Machine-learning estimates, not calculations

diamond cubic Si in Fd-3m, nearest-neighbour pair of an interstitial Fe atom and substitutional Te on the Si site
functional: estimated HSE06
complex binding energy with E_F at the valence band's top: -0.6 eV

monoclinic HfO$_2$ in P2$_1$/c, monoclinic, scandium substitutional on hafnium adjacent to a vanadium interstitial
functional: ML-predicted DFT-HSE06
association energy ((Sc$_{\mathrm{Hf}}$–vanadium$_{\mathrm{i}}$)[2+] from Sc$_{\mathrm{Hf}}$[-] + vanadium$_{\mathrm{i}}$[3+], positive if bound): 1.14 eV